Surrogate-model predictions

Calculations on LaGaO3(001) with a bcc W(110) overlayer with ML-r2SCAN+rVV10 (remark: this method failed a lab check: work of separation) yield a work of separation of 2.39 J/m². Calculations on Fm-3m Ni(100) on P42/mnm CoGa3(100) with ML-r2SCAN+rVV10 yield a work of separation of 3.75 J/m². With ML-r2SCAN+rVV10, we obtain for CaHBr(001) with a BaZrO3(100) overlayer a work of separation of 0.29 J/m². Calculations on Fm-3m BaO(100) on P-3m1 La2O2S(01-11) with ML-r2SCAN+rVV10 yield a work of separation of 0.84 J/m². With ML-r2SCAN+rVV10, we obtain for Sn(100) on CaTiO3(100) (orthorhombic perovskite structure) (remark: this method failed a lab check: a work of adhesion's change between two substrates) a work of separation of 0.57 J/m². With ML-r2SCAN+rVV10, we obtain for Sc5Si3(0001) with a LaNi2(111) overlayer a work of separation of 2.42 J/m². With ML-r2SCAN+rVV10, we obtain for a Sr(001) coating on N-terminated ε-Fe2N-structured Ta2N(0001) (remark: this method has passed no lab check, and failed one on pairs that react) a work of separation of 1.84 J/m². Calculations on P4/mmm MnPd(001) on P6/mmm TaB2(10-12) with ML-r2SCAN+rVV10 yield a work of separation of 4.37 J/m². With ML-r2SCAN+rVV10, we obtain for YPO4(100) with a Ge(111) overlayer a work of separation of 0.7 J/m². Calculations on tetragonal GeO2(100) with a KErS2(10-14) overlayer with ML-r2SCAN+rVV10 yield a work of separation of 0.6 J/m². With ML-r2SCAN+rVV10, we obtain for MgIn2S4(100) with a CaGeN2(001) overlayer a work of separation of 1.89 J/m². With ML-r2SCAN+rVV10, we obtain for Sr(0001) with a hexagonal La(0001) overlayer a work of separation of 1.26 J/m². Calculations on TaB(111) with a V2AlC(0001) overlayer with ML-r2SCAN+rVV10 yield a work of separation of 5.26 J/m². Calculations on an Al(111) coating on lithiophosphate-structured Li3PO4(010) with ML-r2SCAN+rVV10 (remark: this method failed a lab check: a work of adhesion's change between two substrates) yield a work of separation of 0.51 J/m². With ML-r2SCAN+rVV10, we obtain for NdOCl(001) with a Cs2S3(110) overlayer a work of separation of 0.19 J/m². Calculations on Hf2Ge(112) with a Cu2GeTe3(121) overlayer with ML-r2SCAN+rVV10 yield a work of separation of 2.64 J/m². With ML-r2SCAN+rVV10, we obtain for an Al3Sc(111) coating on rhenium diboride-structured ReB2(10−10) (remark: this method has passed no lab check, and failed one on pairs that react) a work of separation of 4.26 J/m². With ML-r2SCAN+rVV10, we obtain for AlAs(110) with a TiO(201) overlayer (remark: this method failed a lab check: work of separation) a work of separation of 1.7 J/m². With ML-r2SCAN+rVV10, we obtain for SnF4(001) with a BaAgP(10-10) overlayer a work of separation of 0.37 J/m². Calculations on Pd(110) with a TaMoN(001) overlayer with ML-r2SCAN+rVV10 yield a work of separation of 2.7 J/m². With ML-r2SCAN+rVV10, we obtain for Zn2SnO4(101) [spinel (111)] with a PrMg2(111) overlayer (remark: this method failed a lab check: work of separation) a work of separation of 2.91 J/m². With ML-r2SCAN+rVV10, we obtain for Pm-3m MgAu(110) on Cmc21 Rb2S3(110) (remark: this method failed a lab check: work of separation) a work of separation of 0.67 J/m². Calculations on Bi2SiO5(110) with an AgGaS2(110) overlayer with ML-r2SCAN+rVV10 yield a work of separation of 0.88 J/m². Calculations on AgScO2(01-12) with a Be(10-11) overlayer with ML-r2SCAN+rVV10 (remark: this method failed a lab check: work of separation) yield a work of separation of 1.98 J/m².